These calculated values have been blurred a little, so none is exact.

Applied to W_{Hf}–La_{Hf} in monoclinic ordered Hf0.5Zr0.5O2 (No. 7, an ordered alloy) (remark: some electrons of La_Hf–W_Hf(-4) may be the host's own; some electrons of La_Hf–W_Hf(-5) may be the host's own; La_Hf–W_Hf(-5) may not be converged), approximate DFT-HSE06 gives the E_c − ε(4-/5-) as about 0.38 eV.
For reference, the approximate DFT-HSE06 E_c − ε(+/0) for the H_{i} defect in cuprite (Cu2O) is about 1.11 eV.
The E_c − ε(0/2-) that approximate DFT-HSE06 assigns to Cl_{O}–C_{Al} in alpha-Al2O3 (remark: C_Al–Cl_O(-2) can rearrange into a lower defect; C_Al–Cl_O(-2) has rearranged away from the named sites; C_Al–Cl_O can rearrange into a lower defect) is about 2.97 eV.
Here the E_c − ε(0/-) for Mg_{Hf}–La_{Hf} in polar orthorhombic HfO2 (No. 29) is given by approximate DFT-HSE06 as 5.8 eV.
Turning to Si_{Hf}–Nb_{Hf} in m-HfO2, the approximate DFT-HSE06 E_c − ε(2-/3-) amounts to 0.4 eV.
The value we adopt for the approximate DFT-HSE06 E_c − ε(-/3-) of C on O's site next to La on Hf's site in HfZrO4 (Pc, an ordered alloy) is 1.39 eV.
The table lists the approximate DFT-HSE06 E_c − ε(3+/+) for F_{O}–C_{O} in bixbyite In2O3 as 0.04 eV.
The table lists the approximate DFT-HSE06 E_c − ε(+/0) for As on Ge's site next to C on Ge's site in diamond-cubic Ge (Fd-3m) as about 0.26 eV.
With exchange and correlation described by approximate DFT-HSE06, the E_c − ε(+/0) for Be_{Ga}–As_{Ga} in ZB GaAs is about 0.9 eV.
At the approximate PBE0 level, the E_c − ε(+/0) for Sn_{Zn}–Ag_{Zn} in wurtzite ZnO (remark: at or just beyond a band edge in HSE06) is about 0.1 eV.
Note on Cl_{O}–C_{Al} in alpha-Al2O3 (No. 167) (remark: C_Al–Cl_O can rearrange into a lower defect): E_c − ε(+/0) with approximate DFT-HSE06 is 3.98 eV.
We consider a vacancy of Ge next to interstitial H in zinc-blende SiGe (F-43m, an ordered alloy) (remark: v_Ge–H_i(-1) can rearrange into a lower defect; v_Ge–H_i(-2) can rearrange into a lower defect), for which the approximate DFT-HSE06 E_c − ε(-/2-) is about 0.28 eV.
The short answer is that the approximate DFT-HSE06 E_c − ε(+/-) for V_{O}–Li_{Zn} in wurtzite ZnO is about 0.69 eV.
Applied to F_{i}–F_{i} in fluorite CaF2, approximate DFT-HSE06 gives the E_c − ε(+/0) as about 8.93 eV.
The approximate DFT-HSE06 value of the E_c − ε(2+/0) for H_{i}–F_{O} in monoclinic InGaZnO4 (No. 10, an ordered alloy) (remark: at or just beyond a band edge in HSE06) is -0.65 eV.
As for Sn on Ga's site next to interstitial H in zinc-blende GaAs (F-43m), the E_c − ε(2+/0) with approximate DFT-HSE06 comes out at about 0.91 eV.
